Estimates, from a fitted model

Table. ML-estimated polycrystalline bulk modulus [GPa].
KCl0.42Br0.58 (Fm-3m), 16.8
MgGd6C3F8, 105
Sb2WO8, 124
MgHO2, 63
NdBTe3, 37.0
V3Pt3Rh19, 256
PdCo2B2, 229
Mn7B3, 223
Ti0.65V0.35, 115
LiInGe2S6 (C2/c), 33.4
V2Ge0.25Al19.95, 90
rubidium magnesium hydride (RbMgH3), 32.0
AlSiMo, 175
Mg2CaKF7 (Fd-3m), 71
SePd6, 162
Ca2MnCrO5, 136